Properties predicted by machine learning for possibly hypothetical materials.

Crystal & Space group & Case & Functional & Result \\
\hline
Li3AgO2 & Ibam & at 300 K & ML-DFT-r2SCAN & lattice thermal conductivity κ_l in the absence of isotopic disorder 6.2 W/mK \\
Ti2ZrCa3O9 & Pmc21, no. 26 & temperature: 300 & ML-DFT-r2SCAN & isotope-pure κ_ph at T = 300 K, averaged over directions (BTE, r2SCAN) 2.80 W/mK \\
CaCu2TiO4 & P2/c & at 300 K & ML-DFT-r2SCAN & lattice thermal conductivity κ_l in the absence of isotopic disorder 6.3 W/mK \\
TlIn3S3 & Pnnm & - & ML-DFT-r2SCAN & isotope-pure κ_ph at T = 300 K, averaged over directions (BTE, r2SCAN) 1.06 W/mK \\
Cs16GePb12W3 & I-4, no. 82 & - & ML-DFT-r2SCAN & isotope-pure κ_ph at T = 300 K, averaged over directions (BTE, r2SCAN) 0.240 W/mK \\
Y2ScCrS6 & P21/c & at 300 K & ML-DFT-r2SCAN & lattice thermal conductivity κ_l in the absence of isotopic disorder 2.69 W/mK \\
InSbTeO2 & Pc, no. 7 & at 300 K & ML-r²SCAN+rVV10 & lattice thermal conductivity κ_l in the absence of isotopic disorder 2.10 W/mK \\
Al2Sc4O9 & P21/c, no. 14 & at 300 K & ML-DFT-r2SCAN & lattice thermal conductivity κ_l in the absence of isotopic disorder 4.2 W/mK \\
BeMgTe2 & I-42d, no. 122 & at 300 K & ML-r²SCAN+rVV10 & lattice thermal conductivity κ_l in the absence of isotopic disorder 17.0 W/mK \\
Sc2MgTe4 & Cmce, no. 64 & at 300 K & ML-r²SCAN+rVV10 & lattice thermal conductivity κ_l in the absence of isotopic disorder 3.08 W/mK \\
CuCa2P & Fm-3m, no. 225 & temperature: 300 & ML-DFT-r2SCAN & isotope-pure κ_ph at T = 300 K, averaged over directions (BTE, r2SCAN) 2.48 W/mK \\
GaBaTe3 & P1, no. 1 & - & ML-DFT-r2SCAN & isotope-pure κ_ph at T = 300 K, averaged over directions (BTE, r2SCAN) 0.43 W/mK \\
InZnAgSe3 & Cm, no. 8 & at 300 K & ML-r²SCAN+rVV10 & lattice thermal conductivity κ_l in the absence of isotopic disorder 1.39 W/mK \\
Br2TiCl4 & Pbam, no. 55 & at 300 K & ML-r²SCAN+U & lattice thermal conductivity κ_l in the absence of isotopic disorder 0.74 W/mK \\
CsTaWO6 & Ima2 & at 300 K & ML-DFT-r2SCAN & lattice thermal conductivity κ_l in the absence of isotopic disorder 2.03 W/mK \\
Ga2Cd2O5 & Cmce, no. 64 & - & ML-DFT-r2SCAN & isotope-pure κ_ph at T = 300 K, averaged over directions (BTE, r2SCAN) 3.11 W/mK \\
MgAs2 & P21/c, no. 14 & - & ML-r²SCAN+rVV10 & isotope-pure κ_ph at T = 300 K, averaged over directions (BTE, r2SCAN) 7.0 W/mK \\
InCa2SbO6 & R3, no. 146 & at 300 K & ML-DFT-r2SCAN & lattice thermal conductivity κ_l in the absence of isotopic disorder 7.5 W/mK \\
SnGeO3 & R-3, no. 148 & - & ML-r²SCAN+rVV10 & isotope-pure κ_ph at T = 300 K, averaged over directions (BTE, r2SCAN) 22.2 W/mK \\
SnCa5Te5Se & C2, no. 5 & at 300 K & ML-r²SCAN+rVV10 & lattice thermal conductivity κ_l in the absence of isotopic disorder 2.36 W/mK \\
TbRbS2 & R-3m, no. 166 & at 300 K & ML-r²SCAN+rVV10 & lattice thermal conductivity κ_l in the absence of isotopic disorder 4.5 W/mK \\
Ga2ZnGeP4 & I-42m, no. 121 & temperature: 300 & ML-DFT-r2SCAN & isotope-pure κ_ph at T = 300 K, averaged over directions (BTE, r2SCAN) 60 W/mK \\
Pt2BaO3 & P-1, no. 2 & temperature: 300 & ML-DFT-r2SCAN & isotope-pure κ_ph at T = 300 K, averaged over directions (BTE, r2SCAN) 4.3 W/mK \\
RhNaP2O7 & P21, no. 4 & at 300 K & ML-DFT-r2SCAN & lattice thermal conductivity κ_l in the absence of isotopic disorder 2.74 W/mK \\
CaTa2O6 & Pbam & at 300 K & ML-DFT-r2SCAN & lattice thermal conductivity κ_l in the absence of isotopic disorder 5.8 W/mK \\
BeCd3S4 & P-62c, no. 190 & - & ML-DFT-r2SCAN & isotope-pure κ_ph at T = 300 K, averaged over directions (BTE, r2SCAN) 5.9 W/mK \\
GaIrFeHf & F-43m, no. 216 & at 300 K & ML-DFT-r2SCAN & lattice thermal conductivity κ_l in the absence of isotopic disorder 11.6 W/mK \\
Sn2Rb2S3 & I213, no. 199 & at 300 K & ML-r²SCAN+rVV10 & lattice thermal conductivity κ_l in the absence of isotopic disorder 0.48 W/mK \\
CsKNd2Te4 & P-42m & at 300 K & ML-r²SCAN+rVV10 & lattice thermal conductivity κ_l in the absence of isotopic disorder 1.47 W/mK \\
RaSi4O9 & C2/m, no. 12 & - & ML-DFT-r2SCAN & isotope-pure κ_ph at T = 300 K, averaged over directions (BTE, r2SCAN) 5.7 W/mK \\
Au3Nb7TaI21Br8 & P-1, no. 2 & - & ML-r²SCAN+rVV10 & isotope-pure κ_ph at T = 300 K, averaged over directions (BTE, r2SCAN) 0.47 W/mK \\
Na16Nb2OAs8 & R-3 & at 300 K & ML-DFT-r2SCAN & lattice thermal conductivity κ_l in the absence of isotopic disorder 1.08 W/mK \\